{"formula": "(101)-oriented Nb₃FrO₈ surface", "sg": "P2₁/c, monoclinic", "case": "from the bulk band edges", "xc": "ML-r2SCAN meta-GGA", "VBM depth below vacuum [eV]": 7.26}
{"formula": "Al₂K₃As₃", "sg": "P2₁/m, monoclinic", "case": "substitutional Mg on the Al site", "xc": "ML-HSE06 hybrid DFT", "remark": "further charges may be stable", "charge-state transition level (0/-) referenced to the VBM [eV]": 0.27}